Hg₂PBrI (C2/m) by ML-hybrid DFT (HSE06) → estimated band-gap energy 2.0 eV
Hf₂Ga/c-BN(001) stack by ML-r²SCAN with HSE06 band edges (remark: this method failed a lab check) → electron barrier height 3.0 eV
Au₃Sn₂ (P3̄m1), V_Au× center, Au-rich chemical potentials by ML-DFT (r2SCAN) → ΔE_f 0.3 eV
amorphous SiO₂/HfO₂ with a mixed-oxide dipole layer (75% Gd, 25% Tm) by ML-DFT (r2SCAN) (remark: a learned potential made the glass; this method failed a lab check; the HfO2 is largely crystalline) → shift in threshold voltage -0.39 V